{"compound": "interface between Pb(111) and LaAlO3(11−20)", "method": "ML-r²SCAN+rVV10 with HSE06 band edges", "electron barrier [eV]": 1.41}
{"compound": "interface between Ta(110) and KMgF3(110)", "method": "ML-r²SCAN+rVV10 with HSE06 band edges", "electron barrier [eV]": 2.87}
{"compound": "interface between Pt(001) and rutile-structured TiO2(100)", "method": "ML-r²SCAN+rVV10 with HSE06 band edges", "electron barrier [eV]": 0.59}
{"compound": "interface between CuZn(110) and MgGa2O4(001)", "method": "ML-r²SCAN+rVV10 with HSE06 band edges", "electron barrier [eV]": 1.69}
{"compound": "interface between Re(0001) and SrSnO3(001)", "method": "ML-r²SCAN+rVV10 with HSE06 band edges", "electron barrier [eV]": 0.13}
{"compound": "interface between Pd(111) and B2O3(01−11)", "method": "ML-r²SCAN+rVV10 with HSE06 band edges", "electron barrier [eV]": 3.77}
{"compound": "interface between Ag(001) and layered boron nitride-structured BN(0001)", "method": "ML-r²SCAN+rVV10 with HSE06 band edges", "electron barrier [eV]": 2.68}
{"compound": "interface between Re(0001) and PbWO4(001)", "method": "ML-r²SCAN+rVV10 with HSE06 band edges", "electron barrier [eV]": 1.53}